Machine-learning estimates, not calculations

| formula | method | interface separation energy [J m-2] |
|---|---|---|
| ThRh₃ (111) [Pm3̄m]/silver (111) [Fm3̄m] | ML-predicted r2SCAN+rVV10 | 2.81 |